Machine-learning estimates, not calculations

Crystal & Functional & Remark & Work of separation [J/m²] \\
\hline
cubic PbS(100) on top of trigonal Te(10-10) & ML-r²SCAN+rVV10 & - & 0.3 \\
rhombohedral BaSiF6(11-20) on top of triclinic Fe3Al2Si3(001) & ML-r²SCAN+rVV10 & - & 0.7 \\
hexagonal YSi2(10-10) on top of orthorhombic PdS2(001) & ML-r²SCAN+rVV10 & this method failed a lab check: work of separation & 0.8 \\
orthorhombic Sr2Sn(100) on top of orthorhombic perovskite YScO3(110) & ML-r²SCAN+rVV10 & - & 1.6 \\
P63/mmc Hf(10-11) on Fd-3m Bi2Ir2O7(111) & ML-r²SCAN+rVV10 & - & 5.6 \\
cubic ZnTe(110) on top of cubic ScN(100) & ML-r²SCAN+rVV10 & - & 0.5 \\
cubic CoSi(100) on top of trigonal HfS2(0001) & ML-r²SCAN+rVV10 & this method failed a lab check: work of separation & 0.8 \\
orthorhombic Cr3C2(100) on top of tetragonal NdOBr(001) & ML-r²SCAN+rVV10 & this method failed a lab check: work of separation & 0.7 \\